formula, symmetry, method, predicted band gap [eV]
NaCaIrH₆, F-43m, ML-evGW0, 5.9